# Predictions of a model fitted to DFT (not calculations)

ML-r²SCAN gives NaMg4UGa4PdSe13 (Ima2) a K0 of 49.7 GPa.
ML-RPBE predicts that the (110) surface of Hf4SiC2 (Cmcm) has an adsorption energy of atomic oxygen at the GGA-RPBE level of -2.86 eV.
ML-r2SCAN with HSE06 band edges gives Sn on Bi's site in Bi4V2O11 (P-1) (in the growth that favours it most) (remark: further charges may be stable) an E_form (EF at midgap) of 1.11 eV.
ML-r²SCAN predicts that the (311) surface of Al2FeSb (Fm-3m) has an E_vac − EF of 4.36 eV.
ML-r2SCAN+rVV10 predicts that Mg3ZrP2S4N4 (C2/c) has an electron band mass of 1.26 m₀.
ML-r2SCAN+rVV10 with HSE06 band edges gives a ScB2(0001) [P6/mmm]/TiS2(0001) [P-3m1] Schottky contact (remark: this method failed a lab check) a barrier height ΦBn of 0.14 eV.
ML-r²SCAN predicts that CdPbAg2O4 (C2/m) has a predicted VBM–CBM gap of 0.00 eV.
ML-r²SCAN predicts that the (100) surface of Sc3MgN (Pm-3m) has a surface energy σ of 1.26 J m-2.
ML-r2SCAN with HSE06 band edges predicts that chlorine incorporated on the oxygen sublattice in BeSr3O4 (Pnma) (remark: further charges may be stable) has a (0/+1) donor level above the valence band of 5.00 eV.
ML-HSE06 predicts that fluorine incorporated on the oxygen sublattice in HfO2 (hafnia) (Pnma) (remark: further charges may be stable) has a (0/+1) donor level above the valence band of 4.97 eV.
ML-r2SCAN with hybrid band edges predicts that amorphous Ga0.9Nd0.1O1.29N0.14 on GaN (remark: a learned potential made the glass; this method failed a lab check; 4f levels left out) has a conduction band offset (insulator relative to the semiconductor) of 0.50 eV.
ML-r²SCAN gives Ca2GaPtSi4 (Amm2) a predicted VBM–CBM gap of 0.00 eV.
ML-DD-RSH-CAM gives chromium incorporated on the strontium sublattice in Ga2SrSi2O8 (C2/c) (remark: further charges may be stable) a (0/+1) donor level above the valence band of 3.31 eV.
ML-r²SCAN gives AgMg4Y (Pmma) a plasma frequency ωp of 3.84 eV.
ML-r²SCAN predicts that PtZn on CdS(0001) has an interfacial energy γ of 0.89 J m-2.
an ML model of a dielectric-dependent hybrid with spin–orbit coupling gives β-Al1.25In0.5Ga0.25O3/β-Al1.5In0.25Ga0.25O3 on β-AlGaO3(−201) (remark: this method failed a lab check) a conduction band offset (second layer relative to the first layer) of 0.45 eV.